Surrogate-model predictions for materials that may not exist (not simulated directly)

We ran ML-RPBE on Mo₂CuTe(001) surface (space group P4mm) and found that its H adsorption energy (RPBE) is 0.3 eV. We ran an ML model of the study of adsorption in HSE06 (starting from r2SCAN's structures) on BaPbV₂O₇(001) surface (space group P2₁) and found that its CO adsorption energy (HSE06) is -0.1 eV.